{"formula": "BePd/AlN(101̄0) metal-semiconductor junction", "xc": "ML-r²SCAN with HSE06 band edges", "remark": "this method failed a lab check", "Schottky barrier to the conduction band [eV]": 2.87}